Machine-learning estimates, not calculations

- β-Ga2O3 in C2/m, Hf atom occupying a Ga site paired with Sr on the Ga site: surrogate HSE06 neutral binding energy 3.8 eV
- silicon, complex of Pd at a Si site and Sb at a Si site: ML-estimated HSE06 binding energy, neutral complex from neutral partners 0.85 eV
- polar orthorhombic HfO2, complex of substitutional indium on the hafnium sublattice and a missing hafnium atom: ML-HSE06 reaction energy gain for In_Hf(-1) + v_Hf(-1) → In_Hf–v_Hf(-2) 0.09 eV